Machine-learning estimates, not calculations

Within ML-r²SCAN+rVV10, Fm-3m PbTe(111) on P-3m1 La2O2S(0001) is found to have a work of separation of 0.32 J/m².